Q: What does ML-DFT (r2SCAN) give for Nb₈C₇ [P4₃32]?
A: The formation energy from the elements is -0.68 eV/atom.